Surrogate-model predictions

{"compound": "c-indium sesquioxide", "system": "phosphorus–calcium defect pair (P_O–Ca_In)", "method": "estimated hybrid DFT (HSE06)", "remark": "shallow levels aren't counted", "E(4+/2+) - E_VBM [eV]": 1.79}